Learned estimates of DFT results for possibly hypothetical materials

formula  functional  remark  rigid work of separation [J m-2]
Ru3Tl–a-SiO2 interface  ML-r2SCAN  a learned potential made the glass  0.16
largely disordered Ti3Tl–a-ZrO2 interface  ML-r2SCAN  a learned potential made the glass  3.71
Co3Zr–a-HfO2 interface  ML-r2SCAN  a learned potential made the glass  3.01
Ca3Pd–a-HfO2 interface  ML-r2SCAN  a learned potential made the glass  2.60
Pb3Ba–a-Al2O3 interface  ML-r2SCAN  a learned potential made the glass  1.15
crystalline AlW on amorphous Al2O3  ML-r2SCAN  a learned potential made the glass  2.29
Hf3Mo–a-ZrO2 interface  ML-r2SCAN  a learned potential made the glass  4.24
crystalline MoNbN2 on amorphous ZrO2  ML-r2SCAN  a learned potential made the glass  2.32